# Approximate values from a learned model for possibly hypothetical materials (not first-principles results)

1. AuGaSeS in Cc: ML-r²SCAN static dielectric constant 9.8
2. FeScF₆ in Fm-3m: ML-r²SCAN+U and HSE06 static dielectric constant 7.5
3. CoScZrO₅ in Pbca: ML-r²SCAN+U, with HSE06's ε∞ static dielectric constant 19.1
4. LaMnSeO₆ in P-43m: ML-r²SCAN+U and HSE06 static dielectric constant 13.9
5. Ag₂TaXeF₁₁ in C2/c: ML-r²SCAN static dielectric constant 8.2
6. Y₂MoO₅ in C2/m: ML-HSE static dielectric constant 17.7
7. LiGeF₅ in Cm: ML-r²SCAN and HSE06 static dielectric constant 5.39
8. Tb(SH)S in P21/m: ML-r²SCAN and r²SCAN+rVV10 static dielectric constant 11.7